Estimates for ideal, clean interfaces

crystal	functional	remark	interfacial work of separation [J/m²]
cubic YPo (100) covered by tetragonal Co₂B (101)	ML-estimated r2SCAN+rVV10	-	2.3
cubic Ba₂MgWO₆ (110) covered by tetragonal InGaP₂ (100) [zincblende (110)]	ML-estimated r2SCAN+rVV10	-	0.7
orthorhombic Sr₂Sn (100) covered by hexagonal ZnO (101̄0)	ML-estimated r2SCAN+rVV10	-	1.5
cubic SrF₂ (110) covered by tetragonal FePt (100)	ML-estimated r2SCAN+rVV10	this method failed a lab check: work of separation	0.7
SnSe (100) (Pnma) covered by cubic RuAl (110)	ML-estimated r2SCAN+rVV10	this method failed a lab check: work of separation	1.5
tetragonal Cu₂HgGeS₄ (110) covered by C15 ZrW₂ (110)	ML-estimated r2SCAN+rVV10	this method failed a lab check: work of separation	3.5
I4/mcm Mo5Ge3(101) on P63/mmc MoSe2(0001)	ML-estimated r2SCAN+rVV10	this method failed a lab check: work of separation	0.9
Pm-3n Nb3Pt(111) on I4/mmm Mn2Au(110)	ML-estimated r2SCAN+rVV10	-	3.2